Estimates for ideal, clean interfaces

Sn(101)/Pd(100) stack
functional: ML-estimated r2SCAN+rVV10
W<sub>sep</sub>: 3.5 J/m^2

Ga(111)/SrMg<sub>2</sub>As<sub>2</sub>(0001) stack
functional: ML-estimated r2SCAN+rVV10
remark: this method failed a lab check: work of separation
W<sub>sep</sub>: 1 J/m^2

monoclinic Al<sub>2</sub>O<sub>3</sub>(100)/CoCr<sub>2</sub>O<sub>4</sub>(110) stack
functional: ML-estimated r2SCAN+rVV10
W<sub>sep</sub>: 0.9 J/m^2

ZrN(100)/Ba<sub>2</sub>ZnN<sub>2</sub>(101) stack
functional: ML-estimated r2SCAN+rVV10
remark: this method failed a lab check: work of separation
W<sub>sep</sub>: 1.1 J/m^2

HfW<sub>2</sub>(100)/ZrSi<sub>2</sub>(001) stack
functional: ML-estimated r2SCAN+rVV10
W<sub>sep</sub>: 4.1 J/m^2

Ba<sub>2</sub>OTe(001)/OsP<sub>2</sub>(010) stack
functional: ML-estimated r2SCAN+rVV10
W<sub>sep</sub>: 0.5 J/m^2

Bi<sub>4</sub>Se<sub>3</sub>(0001)/MoB(001) stack
functional: ML-estimated r2SCAN+rVV10
W<sub>sep</sub>: 1.3 J/m^2

Cmmm Nb5B6(010) on Fm-3m ThP(100)
functional: ML-estimated r2SCAN+rVV10
W<sub>sep</sub>: 2.7 J/m^2